# Estimates from a network trained on simulations for known or invented materials (not first-principles results)

Calculations on glassy Si-Mg-O-N (cation ratio Si:Mg = 71:29, N/(N+O) = 0.33) with ML-r2SCAN (remark: a learned potential made the glass) yield a formation energy of -2.24 eV/atom.

Calculations on glassy MgAlLaSiOx (Mg:Al:La:Si = 47:40:8:5) with ML-r2SCAN (remark: a learned potential made the glass) yield a formation energy of -3.05 eV/atom.

Calculations on melt-quenched amorphous GaSi (atomic ratio Ga:Si = 70:30) with ML-r2SCAN+D3 (remark: a learned potential made the glass) yield a formation energy of -0.52 eV/atom.

With ML-r2SCAN+D3, we obtain for glassy Ge–Te (46 at.% Ge and 54 at.% Te) (remark: a learned potential made the glass) a formation energy of 0.05 eV/atom.

Calculations on glassy Al-Si-La-O-N (cation ratio Al:Si:La = 62:32:6, N/(N+O) = 0.4) with ML-r2SCAN (remark: a learned potential made the glass) yield a formation energy of -2.30 eV/atom.

Calculations on glassy Ge–Si–Se (15 at.% Ge, 29 at.% Si and 56 at.% Se) with ML-r2SCAN+D3 (remark: a learned potential made the glass) yield a formation energy of -0.25 eV/atom.

With ML-r2SCAN, we obtain for glassy silicon scandium oxide (Sc/(Si+Sc) = 0.23) (remark: a learned potential made the glass) a formation energy of -3.06 eV/atom.

Calculations on amorphous Ge63Si9Sb7Se16S5 with ML-r2SCAN+D3 (remark: a learned potential made the glass) yield a formation energy of -0.05 eV/atom.

With ML-r2SCAN+D3, we obtain for glassy Ga–Si–Te–Se (14 at.% Ga, 8 at.% Si, 32 at.% Te and 46 at.% Se) (remark: a learned potential made the glass) a formation energy of -0.23 eV/atom.

Calculations on amorphous Al82La15Sb3 oxide with ML-r2SCAN (remark: a learned potential made the glass) yield a formation energy of -3.19 eV/atom.

With ML-r2SCAN, we obtain for glassy tantalum magnesium oxide (Mg/(Ta+Mg) = 0.04) (remark: a learned potential made the glass) a formation energy of -2.79 eV/atom.

With ML-r2SCAN, we obtain for amorphous Al82Sc13Ti5 oxide (remark: a learned potential made the glass) a formation energy of -3.19 eV/atom.

With ML-r2SCAN+D3, we obtain for glassy Ge–As–Te–Se (14 at.% Ge, 10 at.% As, 19 at.% Te and 57 at.% Se) (remark: a learned potential made the glass) a formation energy of -0.05 eV/atom.

With ML-r2SCAN, we obtain for glassy Si-La-Ti-O-N (cation ratio Si:La:Ti = 81:16:3, N/(N+O) = 0.4) (remark: a learned potential made the glass) a formation energy of -2.25 eV/atom.

Calculations on glassy Si–As–Te–Se (12 at.% Si, 19 at.% As, 28 at.% Te and 41 at.% Se) with ML-r2SCAN+D3 (remark: a learned potential made the glass) yield a formation energy of -0.09 eV/atom.

With ML-r2SCAN, we obtain for glassy AlSiYOx (Al:Si:Y = 65:28:7) (remark: a learned potential made the glass) a formation energy of -3.11 eV/atom.

With ML-r2SCAN+D3, we obtain for glassy Ge–As–Te–Se (6 at.% Ge, 18 at.% As, 15 at.% Te and 61 at.% Se) (remark: a learned potential made the glass) a formation energy of -0.01 eV/atom.

Calculations on glassy AlSiLaTiOx (Al:Si:La:Ti = 53:22:19:6) with ML-r2SCAN (remark: a learned potential made the glass) yield a formation energy of -3.23 eV/atom.

Calculations on amorphous Ti62Y38 oxynitride with 27% N with ML-r2SCAN (remark: a learned potential made the glass) yield a formation energy of -2.59 eV/atom.

Calculations on glassy AlSiScOx (Al:Si:Sc = 61:23:16) with ML-r2SCAN (remark: a learned potential made the glass) yield a formation energy of -3.16 eV/atom.

With ML-r2SCAN+D3, we obtain for glassy As–S (31 at.% As and 69 at.% S) (remark: a learned potential made the glass) a formation energy of -0.02 eV/atom.

With ML-r2SCAN+D3, we obtain for amorphous As17Si23Se60 (remark: a learned potential made the glass) a formation energy of -0.27 eV/atom.

Calculations on amorphous Sb77Al23 oxide with ML-r2SCAN (remark: a learned potential made the glass) yield a formation energy of -2.05 eV/atom.

With ML-r2SCAN, we obtain for glassy AlSiMgOx (Al:Si:Mg = 54:42:4) (remark: a learned potential made the glass) a formation energy of -3.01 eV/atom.